Surrogate-model predictions

At the surrogate HSE06 level, interstitial F directly beside a single C vacancy in C [Fd-3m] (remark: shallow levels aren't counted) shows a transition level above valence band (+1/0) of 0.82 eV.
At the ML-HSE06 level, a complex of Cd in place of one Al atom and substitutional Sr on the Al sublattice in zinc-blende AlAs (remark: shallow levels aren't counted) shows a 0/-1 thermodynamic level (from VBM) of 0.57 eV.